amorphous Nb0.9Ge0.1O2.45 in contact with 4H-SiC was studied in ML-r2SCAN with hybrid band edges (remark: a learned potential made the glass; this method failed a lab check), where its band offset CBM(Nb0.9Ge0.1O2.45) − CBM(4H-SiC) equals -0.10 eV.

V3GdO9 (space group P21/m) was studied in ML-r2SCAN+rVV10, where its E_f equals -2.80 eV/atom.

Ga4NiBa (space group Pmma) was studied in ML-r2SCAN, where its B0 equals 57 GPa.

Within ML-r2SCAN+rVV10 with HSE06 band edges, a cubic Yb (110)/tetragonal GeO2 (100) Schottky contact (remark: this method failed a lab check) is found to have a φBn of -0.20 eV.

Si22H16O (space group P-1) was studied in ML-HSE06, where its estimated band gap equals 2.28 eV.

An In_{Ga} center in Ga4CdSb4Se (space group R3m) was studied in ML-r2SCAN+rVV10 with HSE06 band edges (remark: further charges may be stable), where its charge-state transition level (0/-) referenced to the VBM equals 1.03 eV.

amorphous Si66B18P16 oxide was studied in ML-r2SCAN+rVV10 (remark: a learned potential made the glass), where its mass per unit volume equals 2.21 g/cm³.

the interface of NaSbO3 with PbSn0.25Ti0.75O3 on a (001) Sr0.5Ca0.5HfO3 substrate was studied in an ML model of a dielectric-dependent hybrid + spin-orbit coupling (remark: this method failed a lab check), where its band offset VBM(NaSbO3) − VBM(PbSn0.25Ti0.75O3) equals -1.45 eV.

A (001) slab of Ir4SrSi3 (space group P4/mmm) was studied in ML-r2SCAN, where its r2SCAN-calculated sulfur adsorption energy ΔE_S equals -1.91 eV.

amorphous Pr0.9Hf0.1O1.55 in contact with GaN was studied in ML-r2SCAN with hybrid band edges (remark: a learned potential made the glass; this method failed a lab check; 4f levels left out), where its band offset CBM(Pr0.9Hf0.1O1.55) − CBM(GaN) equals 1.51 eV.

Within ML-r2SCAN, Mo3Ga on AlGaAs2(110) is found to have an interface energy of 1.55 J m-2.

A (111) slab of Ta3Si (space group Pm-3m) was studied in ML-RPBE, where its ΔE_C (RPBE) equals 0.84 eV.

FeCuRb2O4 (space group P2/m) was studied in ML-r2SCAN+U, where its conduction-band effective mass equals 1.78 m_0.

Cu (001) deposited on MoSi-terminated Mo3Si (001) was studied in ML-r2SCAN+rVV10 (remark: this method failed a lab check), where its reversible work per unit area to separate the interface into two free surfaces equals 3.51 J m-2.

Within ML-r2SCAN, Ba2IrCu (space group P21/m) is found to have an E_f of -0.13 eV/atom.

In3Au2Y2 (space group Cmcm) was studied in ML-r2SCAN, where its plasma energy equals 3.20 eV.

Au6Ir3Mo3Ni3Ca2 (space group P21/m) was studied in ML-r2SCAN, where its G-modulus equals 49.1 GPa.

Si0.40625Ge0.59375/AlP on GaAs(001) was studied in ML-HSE06 + spin-orbit coupling (remark: this method failed a lab check), where its band offset VBM(Si0.40625Ge0.59375) − VBM(AlP) equals 1.20 eV.

amorphous Ta53Hf47 oxide was studied in ML-r2SCAN (remark: a learned potential made the glass), where its ε(0) equals 18.4.

Within ML-r2SCAN+rVV10 with HSE06 band edges, P213 ZrOS(110) on P63/mmc SrIn2P2(10-10) is found to have a band offset VBM(ZrOS) − VBM(SrIn2P2) of -3.15 eV.

strontium dihydride (SrH2) (space group Pnma) was studied in ML-HSE06, where its estimated band gap equals 4.21 eV.

Within ML-r2SCAN+U, a (01-12) slab of CrCaF6 (space group R-3) (from the bulk band edges) is found to have an ionization energy of 8.59 eV.

Within ML-HSE06 + spin-orbit coupling, In0.1875Ga0.8125N/In0.125Al0.875N on GaN(0001) (remark: this method failed a lab check) is found to have a band offset VBM(In0.1875Ga0.8125N) − VBM(In0.125Al0.875N) of 0.65 eV.

In2Rh2Ba (space group P4/nmm) was studied in ML-r2SCAN, where its plasma energy equals 3.26 eV.